| Crystal | Space group | Case | Method | Remark | Result |
|---|---|---|---|---|---|
| Pt7Cu on Si(001) | - | - | ML-r2SCAN with HSE06 band edges | this method failed a lab check | ΦBn 0.64 eV |
| Al0.1875Ga0.8125Sb/Al0.9375Ga0.0625As0.3125Sb0.6875 on In0.375Ga0.625As(001) | - | - | ML-HSE06 + spin-orbit coupling | this method failed a lab check | valence-band edge of Al0.1875Ga0.8125Sb above that of Al0.9375Ga0.0625As0.3125Sb0.6875 0.61 eV |
| Sr2Pd2In | Immm | - | ML-HSE06 | - | estimated energy gap 0.00 eV |
| a-Si-Mg-Ti-O-N (cation ratio Si:Mg:Ti = 53:34:13, N/(N+O) = 0.23) | - | - | an ML model of a learned potential | - | density 2.82 g/cm^3 |
| triclinic potassium thallium telluride KTl5Te10 | P-1 | (01-1) facet | ML-LDA | - | surface energy σ 0.28 J/m2 |
| Nd2Ge3O9 | C2/m | - | ML-r2SCAN | - | E_f -2.56 eV per atom |
| a-Sb–Se–S (38 at.% Sb, 40 at.% Se and 22 at.% S) | - | - | ML-r2SCAN+rVV10 | a learned potential made the glass | tensile modulus 19.8 GPa |
| ZrBi deposited on Cd2SeTe(001) | - | - | ML-r2SCAN with HSE06 band edges | this method failed a lab check | ΦBn -0.18 eV |
| a-Si0.227C0.773:H (25 at.% H, mass density 2.339 g cm⁻³) | - | - | ML-r2SCAN | a learned potential made the glass | static relative permittivity εr 10.7 |
| a-Sb–H (71 at.% Sb and 29 at.% H, mass density 2.115 g cm⁻³) | - | - | ML-r2SCAN+rVV10 | a learned potential made the glass | formation energy E_f 0.21 eV per atom |
| orthorhombic Hf7Sc2B10Pt4Rh2 | Amm2 | (101) facet | ML-r2SCAN | - | surface energy σ 2.35 J/m2 |
| monoclinic Zn2Si2AsP3 | C2 | substitutional Fe on the Zn site (Fe_Zn) | ML-HSE06 | further charges may be stable | trap level Et − Ev (+/0) 0.13 eV |